Estimates for ideal, clean interfaces

Formula	Theory	Remark	Work of separation [J/m²]
Pd(100) on a cubic GeTe(100) substrate	estimated r2SCAN+rVV10	this method failed a lab check: work of separation	2.85
V₃B₂(201) on a RbH(110) substrate	estimated r2SCAN+rVV10	this method failed a lab check: work of separation	1.38
CaO(100) on a BaS₃(100) substrate	estimated r2SCAN+rVV10	-	0.42
Cr₂AlC(0001) on a Cu₃VS₄(110) substrate	estimated r2SCAN+rVV10	this method failed a lab check: work of separation	2.77
BiGaO₃(010) on an AlP(110) substrate	estimated r2SCAN+rVV10	-	0.65
BaNiF₆(11-20) on a RbLuSe₂(0001) substrate	estimated r2SCAN+rVV10	-	0.74
I4/mcm Mo5Si3(100) on P42/mnm MnF2(100)	estimated r2SCAN+rVV10	this method failed a lab check: work of separation	1.21
ZrTe₂(0001) on a BaSiF₆(11-20) substrate	estimated r2SCAN+rVV10	this method failed a lab check: work of separation	0.19
Y(0001)–C-ended Ti₃AlC(001) interface	estimated r2SCAN+rVV10	this method has passed no lab check, and failed one on pairs that react	2.61
MoP(10-11) on a SrAg₅(11-21) substrate	estimated r2SCAN+rVV10	-	2.25
Cmcm ScSi(001) on I4/mmm Gd2BiO2(001)	estimated r2SCAN+rVV10	-	1.76
RuAl(110) on a Ba₂SnO₄(001) substrate	estimated r2SCAN+rVV10	this method failed a lab check: work of separation	0.73